Approximate values from a learned model (not calculations):

1. In0.375Ga0.625As/Cd0.125Mg0.875S0.4375Se0.5625 on InP(001): ML-HSE06+SOC (remark: this method failed a lab check) valence band discontinuity ΔEv (positive if higher in In0.375Ga0.625As) 1.8 eV
2. junction between Ga0.875In0.125As and GaP0.625As0.375, strained to AlP (001): ML-HSE06+SOC (remark: this method failed a lab check) valence band discontinuity ΔEv (positive if higher in In0.125Ga0.875As) 0.5 eV